Output of a DFT surrogate.

| Crystal | Symmetry | Case | Method | Remark | Result |
|---|---|---|---|---|---|
| LuY3O6 | C2 | yttrium-on-lutetium antisite (Y_Lu), Δμ at the growth limit of lowest defect ΔH_f | ML-r2SCAN with HSE06 band edges | further charges may be stable | defect formation energy with E_F halfway between the VBM and CBM -0.1 eV |
| Pd2MgSi6 | Immm | (110) surface plane | ML-BEEF-vdW, on RPBE's structures | - | OH adsorption energy (BEEF-vdW) -1.1 eV |
| Zr6FeAl2 on a 3C-SiC (110) substrate | - | - | ML-r2SCAN with HSE06 band edges | this method failed a lab check | n-type Schottky barrier 0.4 eV |
| Ca2YInSe5 | Cmc21 | - | ML-r2SCAN+rVV10 | - | B_0 45 GPa |
| LaGaWO6 | P63/m | (10-10) surface plane | ML-DFT (r2SCAN) | - | ionization energy 7.1 eV |
| Ca3Ac2Co6 | R-3m | - | ML-r2SCAN+rVV10 | - | B_0 43 GPa |
| CuPdTeO6 | C2/c | 300 K | ML-DFT (r2SCAN) | - | lattice thermal conductivity κ_pure of isotopically pure material 10 W/m·K |
| YGe17Si6O47F | P1 | - | ML-DFT (r2SCAN) | - | G 27 GPa |
| La3Rh3Ba4 | I-43d | - | ML-DFT (r2SCAN) | - | predicted band gap 0.0 eV |
| Mg12Cd4Cu2SiTe19 | P2/c | - | ML-HSE06 with spin-orbit coupling where it matters, averaged at 300 K, over all directions | - | average hole effective mass (HSE06) 0.8 mₑ |
| Sc3MgPd12 | P4/mmm | - | ML-DFT (r2SCAN) | - | ΔH_f -0.8 eV/atom |
| RhNiSn | P63/mmc | - | ML-DFT (r2SCAN) | - | ħω_p 4.2 eV |